Estimates, from a fitted model

# ML-estimated thermal conductivity [W/(cm K)]; ML-estimated Debye temperature [kelvins]; ML-estimated formation enthalpy [eV/atom]
Sc3Sb4Pt3 0.0396, 270, -1.09
Bi2CoNb6 0.106, 280, -0.11
Pb5Bi10Sr10O29 0.0135, 220, -1.91
FeAuSb 0.096, 210, -0.04
PtCs4Cl6 0.00465, 130, -1.80
RuBi 0.102, 200, 0.17
Li5CsS3 0.0251, 370, -1.48
Fe2SrS4 0.0269, 260, -1.07
Ca1.008Mg0.984Fe0.005Mn0.003As0.05C1.95O6 0.057, 570, -2.38
Zr2NdRbO6 0.0270, 500, -3.56
Al0.57In0.43Sb 0.065, 250, -0.22
LiY0.28Lu0.72F4 0.0385, 370, -4.03
Be0.39Mg0.61O 0.190, 940, -3.11
Se0.8Te0.2 (P3121, trigonal) 0.0134, 160, -0.02
Li0.19Ni0.81O 0.133, 600, -1.43
FeIO (P4/nmm, tetragonal) 0.0448, 210, -1.05
Cs6Tm21S34Cl 0.0142, 240, -2.26
Cr3Mn2Te2 0.0253, 240, -0.27
Cu0.95Au0.05 2.71, 330, -0.01
LuPO 0.051, 350, -2.53
PdZrSi 0.081, 440, -1.04
Ni3O3Sb4 0.240, 300, -0.80
K9SbTe6 0.0065, 140, -1.02
Ce2Cs2Sb2Te7 0.00460, 130, -1.06